Surrogate-model predictions

Nb5Ge3(110) [I4/mcm]/Co(100) [Fm-3m] was studied in surrogate r²SCAN+rVV10, where its work of separation equals 4.58 J/m².

Within surrogate r²SCAN+rVV10, TaON(100) [P2_1/c]/Ga2O3(01-12) [R-3c] is found to have a work of separation of 2.97 J/m².

RuAl(111) [Pm-3m]/TiO2(101) [I4_1/amd] was studied in surrogate r²SCAN+rVV10 (remark: this method failed a lab check: work of separation), where its work of separation equals 1.62 J/m².

Within surrogate r²SCAN+rVV10, P-6m2 NbN(10-11) on Fm-3m GeTe(111) (remark: this method failed a lab check: work of separation) is found to have a work of separation of 2.39 J/m².

TiC(100) [Fm-3m]/Y3Ge5(001) [Fdd2] was studied in surrogate r²SCAN+rVV10, where its work of separation equals 1.5 J/m².

TiN(100) [Fm-3m]/InAs(110) [F-43m] was studied in surrogate r²SCAN+rVV10 (remark: this method failed a lab check: work of separation), where its work of separation equals 0.79 J/m².

Within surrogate r²SCAN+rVV10, HfH2(101) [I4/mmm]/Ta3N5(110) [Cmcm] (remark: this method failed a lab check: work of separation) is found to have a work of separation of 2.02 J/m².

Zr(0001) [P6_3/mmc]/LaSeF(0001) [P6_3/mmc] was studied in surrogate r²SCAN+rVV10 (remark: this method failed a lab check: work of separation), where its work of separation equals 1.2 J/m².

TiSi2(111) [Fddd]/Pb(100) [Fm-3m] was studied in surrogate r²SCAN+rVV10, where its work of separation equals 1.13 J/m².

Within surrogate r²SCAN+rVV10, FeRh(100) [Pm-3m]/NbAs(001) [I4_1md] is found to have a work of separation of 4.39 J/m².

Within surrogate r²SCAN+rVV10, ScTe(10-10) [P6_3/mmc]/CdBr2(0001) [P6_3mc] [4H polytype] (remark: this method failed a lab check: work of separation) is found to have a work of separation of 0.15 J/m².

Within surrogate r²SCAN+rVV10, P63/mmc MnTe(10-12) on R-3m KErS2(10-11) is found to have a work of separation of 0.5 J/m².

Im-3m Nb(100) on I4/mmm Bi2O2Se(112) was studied in surrogate r²SCAN+rVV10 (remark: this method failed a lab check: work of separation), where its work of separation equals 3.33 J/m².

YP(100) [Fm-3m]/TeO2(100) [P4_12_12] was studied in surrogate r²SCAN+rVV10 (remark: this method failed a lab check: work of separation), where its work of separation equals 0.9 J/m².

Pt3Ge2(001) [Pnma]/Li3P(0001) [P6_3/mmc] was studied in surrogate r²SCAN+rVV10 (remark: this method failed a lab check: work of separation), where its work of separation equals 1.17 J/m².

DyCl3(010) [Cmcm]/SrCuAs(10-12) [P6_3/mmc] was studied in surrogate r²SCAN+rVV10, where its work of separation equals 0.65 J/m².

ThN(100) [Fm-3m]/BaBr2(100) [Pnma] was studied in surrogate r²SCAN+rVV10 (remark: this method failed a lab check: work of separation), where its work of separation equals 0.65 J/m².

Pd3Sn(110) [Pm-3m]/UO3(110) [Pm-3m] was studied in surrogate r²SCAN+rVV10 (remark: this method failed a lab check: work of separation), where its work of separation equals 1.1 J/m².

V3Sb(110) [Pm-3n]/CuAlTe2(110) [I-42d] was studied in surrogate r²SCAN+rVV10 (remark: this method failed a lab check: work of separation), where its work of separation equals 2.95 J/m².

Fe2B(211) [I4/mcm]/Nb3Au(100) [Pm-3n] was studied in surrogate r²SCAN+rVV10, where its work of separation equals 4.05 J/m².

Within surrogate r²SCAN+rVV10, LaCu2(10-11) [P6/mmm]/MgS(100) [Fm-3m] (remark: this method failed a lab check: work of separation) is found to have a work of separation of 0.89 J/m².

Pa-3 MgSe2(100) on P-3m1 ZrSe2(0001) was studied in surrogate r²SCAN+rVV10, where its work of separation equals 0.24 J/m².

Nb(110) on Si3N4(0001) (α-silicon nitride structure) was studied in surrogate r²SCAN+rVV10 (remark: this method failed its lab check), where its work of separation equals 2.99 J/m².

Within surrogate r²SCAN+rVV10, Pm-3m MgPd(110) on P63/mmc Ti3AlC2(0001) is found to have a work of separation of 3.31 J/m².

Within surrogate r²SCAN+rVV10, Im-3m W(110) on R3c ZnSnO3(11-20) (remark: this method failed a lab check: work of separation) is found to have a work of separation of 3.39 J/m².

AgBr(100) [Fm-3m]/BN(0001) [P6_3/mmc] was studied in surrogate r²SCAN+rVV10, where its work of separation equals 0.36 J/m².

P6/mmm YbSi2(11-20) on P63/mmc BN(0001) was studied in surrogate r²SCAN+rVV10 (remark: this method failed a lab check: work of separation), where its work of separation equals 0.48 J/m².

Within surrogate r²SCAN+rVV10, Pm-3m LaPd3(100) on P21/m Ir4Si5(001) is found to have a work of separation of 4.06 J/m².

Within surrogate r²SCAN+rVV10, ZrRu(110) [Pm-3m]/Ca3BN3(110) [P4/mmm] (remark: this method failed a lab check: work of separation) is found to have a work of separation of 1.8 J/m².

TiN(100) [Fm-3m]/AgGaTe2(110) [I-42d] was studied in surrogate r²SCAN+rVV10 (remark: this method failed a lab check: work of separation), where its work of separation equals 0.71 J/m².

MoP(10-11) [P-6m2]/Au(110) [Fm-3m] was studied in surrogate r²SCAN+rVV10, where its work of separation equals 2.83 J/m².

Within surrogate r²SCAN+rVV10, SrBi2Ta2O9(100) [Cmc2_1]/Cu2ZnSnS4(100) [I-4] is found to have a work of separation of 0.92 J/m².